GaLiSi (Cmmm, no. 65), (001) slab
functional: ML-r2SCAN meta-GGA
work function Φ: 3.80 eV